formula & symmetry & system & theory & remark & result \\
\hline
Cs$_{3}$Ag$_{6}$As$_{3}$Se$_{8}$S$_{4}$ & Pca2$_{1}$, #29 & - & ML-r²SCAN+rVV10 & - & bulk modulus 25.1 GPa \\
NiAl(110)/Mo$_{2}$N(001) & - & - & ML-r²SCAN+rVV10 & this method failed a lab check & interfacial work of separation 3.04 J/m2 \\
TiNb$_{2}$ & P3m1, #156 & - & ML-r²SCAN+rVV10 & - & modulus of rigidity (G) 31.0 GPa \\
BaLaGa$_{4}$Au$_{8}$ & P4/nmm, #129 & - & ML-DFT (r2SCAN) & - & E$_{f}$ -0.53 eV per atom \\
Ta$_{2}$Ni$_{3}$Si & R$\bar{3}$m, #166 & - & ML-DFT (r2SCAN) & - & bulk modulus 243 GPa \\
TaSiTiO$_{x}$ glass (Ta:Si:Ti = 42:36:22) & - & - & an ML model of a learned potential & - & mass density ρ$_{m}$ 4.53 g/cc \\
ZnCu4AgAu6 & Pmmm & (011) surface & ML-DFT (r2SCAN) & - & surface energy 1.06 J/m2 \\
CaPt$_{2}$GaSi & P4/nmm, #129 & - & ML-DFT (r2SCAN) & - & modulus of rigidity (G) 28.6 GPa \\
Li$_{2}$CeMgSe$_{4}$ & P2/m, #10 & - & ML-DFT (r2SCAN) & - & m$_{h}$ 1.26 mₑ \\
stack of two PbBr$_{2}$ monolayers & - & - & ML-r²SCAN+rVV10 & this method failed a lab check & work of adhesion 0.200 J/m2 \\
Y$_{6}$TeO$_{12}$ & R$\bar{3}$, #148 & O vacancy diffusion, ion charge: -2, path: the easiest & ML-r²SCAN on a learned potential's paths & - & migration barrier 1.04 eV \\
CrSi2-type NbGe$_{2}$(10$\bar{1}$0)/hexagonal AlN(10$\bar{1}$0) & - & - & ML-r²SCAN+rVV10 with HSE06 band edges & this method failed a lab check & Schottky barrier height for electrons 2.59 eV \\
hexagonal Pt$_{2}$Si$_{3}$(10$\bar{1}$0)/tetragonal BaHfN$_{2}$(001) & - & - & ML-r²SCAN+rVV10 with HSE06 band edges & this method failed a lab check & Schottky barrier height for electrons 1.02 eV \\
Ni$_{3}$Sn & Pm$\bar{3}$m, #221 & - & ML-DFT (r2SCAN) & - & orientation-averaged linear expansion coefficient α(300 K) 12.4 ppm/K \\
Sn19H11P3 & P-1 & - & ML-r²SCAN+rVV10 & - & estimated E$_{gap}$ 0.54 eV \\
amorphous As68Y23Ta5Ti4 oxide & - & - & ML-DFT (r2SCAN) & a learned potential made the glass & ΔE$_{f}$ -2.39 eV per atom \\